- C₄H₆CoO₆ in P2₁/c, #14: ML-r2SCAN+U+rVV10 and HSE06 optical dielectric constant 2.57
- Al₂BaTeS₃ in C2/m, #12: ML-r2SCAN+rVV10 (remark: without LO-TO splitting) highest phonon wavenumber at q = 0 (without LO–TO splitting) 505 cm^-1
- Re(0001)/NiSi₂(111) (fluorite structure) interface: ML-r2SCAN+rVV10 (remark: this method failed a lab check) ideal work of separation (W_sep) 3.75 J m-2
- non-crystalline Ge₀.₄As₀.₂₉Te₀.₀₈Se₀.₂₃: ML-r2SCAN with HSE06's shift (remark: a learned potential made the glass; this method failed a lab check) predicted E_g (Tauc) 0.63 eV
- Ge₂Sb₃AsSe₁₂ in P-1, #2: ML-r2SCANh low-frequency dielectric constant 18.5
- Al₂Te₂Se in Cmc2₁, #36, Sc_Al center: an ML model of the study of a defect (r2SCAN+rVV10, against HSE06's band edges) (remark: further charges may be stable) formation energy of the defect with the Fermi level at mid-gap, under growth conditions that favour it 0.84 eV
- CrW2Fe2(PS4)4 in P1: ML-r2SCAN+U electron effective mass 6.2 mₑ
- Ag2Ni3F8 in C2/m: ML-HSE06 predicted band gap E_g 3.93 eV
- Zn₈AuY₃ in R3m, #160, (11-20) surface: ML-r²SCAN surface formation energy 1.24 J m-2
- RhIr5B4 in C2/m, Rh and B on each other's sites, charge: 0: ML-r²SCAN energy required to interchange two atoms on nearby lattice sites 2.15 eV
- SrMg5Sb4 in P-3m1, (0001) surface: ML-r²SCAN E_vac − E_VBM 4.18 eV
- a-SiO₂/a-HfO₂ interface with Tm–Ra oxide interlayer (cation ratio 50:50): ML-r²SCAN (remark: a learned potential made the glass; this method failed a lab check; the HfO2 is largely crystalline) threshold-voltage change (ΔV_TH) -0.696 V